Learned estimates of DFT results for possibly hypothetical materials (not calculations):

Ga$_{6}$Rh$_{8}$VZn (space group P4/mmm, #123) by ML-r²SCAN => transport spin polarization -11 %